Estimated by a model fitted to DFT

At the estimated r2SCAN+rVV10 level, Mo2N(101) (I4_1/amd) on TlI(010) (Cmcm) (remark: this method failed a lab check: work of separation) shows a separation work of 1.28 J m⁻².
At the estimated r2SCAN+rVV10 level, F-43m LiZnP(110) on F-43m SiGe(110) shows a separation work of 2.11 J m⁻².
At the estimated r2SCAN+rVV10 level, Zr3AlN(001) (Cmcm) on Au2O3(100) (Fdd2) (remark: this method failed a lab check: work of separation) shows a separation work of 6.6 J m⁻².
At the estimated r2SCAN+rVV10 level, RuGe(100) (P2_13) on Zr3GeO8(001) (I-42m) shows a separation work of 1.74 J m⁻².
At the estimated r2SCAN+rVV10 level, AuZn(111) (Pm-3m) on Hf5Ge3(0001) (P6_3/mcm) shows a separation work of 3.56 J m⁻².
According to estimated r2SCAN+rVV10, NaF(100) (Fm-3m) on OsAl2(101) (I4/mmm) has a separation work of 0.78 J m⁻².
At the estimated r2SCAN+rVV10 level, Al(100) (Fm-3m) on TiRe(100) (Pm-3m) shows a separation work of 5.12 J m⁻².
According to estimated r2SCAN+rVV10, Tl(0001) on TaN-ended TaN(10−11) (tungsten carbide structure) (remark: this method has passed no lab check, and failed one on pairs that react) has an ideal work of separation (W_sep) of 1.55 J m⁻².
According to estimated r2SCAN+rVV10, Zn3Mo2O9(001) (P2_1/m) on As2Te3(001) (C2/m) has a separation work of 0.31 J m⁻².
According to estimated r2SCAN+rVV10, Fd-3m LaRu2(111) on P63/mmc Zr(0001) has a separation work of 2.84 J m⁻².
According to estimated r2SCAN+rVV10, Ge4As2Te7(0001) (R-3m) on Ca3V2O8(100) (C2/m) has a separation work of 0.37 J m⁻².
According to estimated r2SCAN+rVV10, NaN3(01-12) (R-3m) on Ba3GeO(010) (Pnma) has a separation work of 0.51 J m⁻².